{"formula": "SnAl2MgO6", "sg": "P1, #1", "xc": "ML-r²SCAN", "total (electronic + ionic) dielectric constant": 10.6}
{"formula": "SnK2As2", "sg": "Ibam, #72", "xc": "ML-r²SCAN and r²SCAN+rVV10", "total (electronic + ionic) dielectric constant": 10.7}
{"formula": "HgRb2O2", "sg": "Pbcn, #60", "xc": "ML-r²SCAN", "total (electronic + ionic) dielectric constant": 6.6}
{"formula": "InLuO3", "sg": "P63cm, #185", "xc": "ML-PBE0", "total (electronic + ionic) dielectric constant": 12.6}
{"formula": "CaAsF7", "sg": "P-1, #2", "xc": "ML-r²SCAN", "total (electronic + ionic) dielectric constant": 5.98}
{"formula": "Li6TiFeO6", "sg": "P-1", "xc": "ML-r²SCAN+U and HSE06", "total (electronic + ionic) dielectric constant": 16.3}
{"formula": "Ag2Mg2SiO5", "sg": "Ama2", "xc": "ML-r²SCAN and r²SCAN+rVV10", "total (electronic + ionic) dielectric constant": 8.2}
{"formula": "double perovskite WCoBa2O6", "xc": "ML-r²SCAN+U and HSE06", "total (electronic + ionic) dielectric constant": 21.3}
{"formula": "CrVTe2AsO8", "sg": "P21, #4", "xc": "ML-r²SCAN+U, with PBEsol+U's ε∞", "total (electronic + ionic) dielectric constant": 12.0}
{"formula": "Cu4GaTaO8", "sg": "Cmmm", "xc": "ML-r²SCAN", "total (electronic + ionic) dielectric constant": 19.4}
{"formula": "RuHgF6", "sg": "P-1, #2", "xc": "ML-r²SCAN and HSE06", "total (electronic + ionic) dielectric constant": 7.1}
{"formula": "SnMnFeO4", "sg": "Pnma, #62", "xc": "ML-r²SCAN+U and HSE06", "total (electronic + ionic) dielectric constant": 15.5}
{"formula": "Mg6BiLaO9", "sg": "P1, #1", "xc": "ML-r²SCAN", "total (electronic + ionic) dielectric constant": 23.1}
{"formula": "lithium tetrahydroxyborate (LiB(OH)4)", "sg": "Pbca, #61", "xc": "ML-r²SCAN and HSE06", "total (electronic + ionic) dielectric constant": 4.78}
{"formula": "SrGa2SiN4", "sg": "I-42m", "xc": "ML-r²SCAN", "total (electronic + ionic) dielectric constant": 12.5}
{"formula": "Mg6Sn2Si", "sg": "Immm", "xc": "ML-r²SCAN", "total (electronic + ionic) dielectric constant": 21.3}
{"formula": "Sc3HoY3LaO12", "sg": "P3m1, #156", "xc": "ML-HSE", "total (electronic + ionic) dielectric constant": 25.2}
{"formula": "MnSn3F6", "sg": "P21/c, #14", "xc": "ML-r²SCAN and HSE06", "total (electronic + ionic) dielectric constant": 17.0}
{"formula": "RaSiTeO6", "sg": "Pm, #6", "xc": "ML-r²SCAN", "total (electronic + ionic) dielectric constant": 10.6}
{"formula": "ScPtAsO6", "sg": "P42nm, #102", "xc": "ML-r²SCAN", "total (electronic + ionic) dielectric constant": 14.1}
{"formula": "silver thioaluminate (AgAlS2)", "sg": "P63/mmc, #194", "xc": "ML-r²SCAN", "total (electronic + ionic) dielectric constant": 10.3}
{"formula": "LiSi2N3", "sg": "Pbam, #55", "xc": "ML-r²SCAN", "total (electronic + ionic) dielectric constant": 8.7}
{"formula": "HfMnRbF7", "sg": "P-1, #2", "xc": "ML-PBEsol+U", "total (electronic + ionic) dielectric constant": 8.9}
{"formula": "Li2HfAg2H2F11", "sg": "P-1", "xc": "ML-r²SCAN0", "total (electronic + ionic) dielectric constant": 6.9}
{"formula": "TcSeS", "sg": "R3m", "xc": "ML-r²SCAN and r²SCAN+rVV10", "total (electronic + ionic) dielectric constant": 14.2}
{"formula": "W4Mo2Zr3O24", "sg": "P-1, #2", "xc": "ML-HSE", "total (electronic + ionic) dielectric constant": 12.2}
{"formula": "strontium gallium tantalate (Sr2GaTaO6)", "sg": "P21/c, #14", "xc": "ML-r²SCAN", "total (electronic + ionic) dielectric constant": 25.6}
{"formula": "yttrium ultraphosphate (YP5O14)", "sg": "P1, #1", "xc": "ML-r²SCAN+U", "total (electronic + ionic) dielectric constant": 5.91}
{"formula": "FeBiSr2O6", "sg": "Fm-3m, #225", "xc": "ML-r²SCAN+U and HSE06", "total (electronic + ionic) dielectric constant": 29.3}
{"formula": "BaLi2Si2O6", "sg": "P21, #4", "xc": "ML-r²SCAN", "total (electronic + ionic) dielectric constant": 8.6}
{"formula": "Hf2Li9Na3O10", "sg": "P21, #4", "xc": "ML-r²SCAN and HSE06", "total (electronic + ionic) dielectric constant": 10.9}
{"formula": "Cu2MgAlO4", "sg": "C2/m", "xc": "ML-r²SCAN+U", "total (electronic + ionic) dielectric constant": 9.6}